# Properties predicted by machine learning for materials that may not exist (not calculations)

formula & symmetry & method & remark & result \\
\hline
(001) CoSb₂Y surface & P4/nmm, no. 129 & ML-r²SCAN & - & electron work function 4.63 eV \\
Pd₁₆Sc₆Si₇ & Fm3̄m, no. 225 & ML-r²SCAN & without LO-TO splitting & ω_max(Γ) 395 cm⁻¹ \\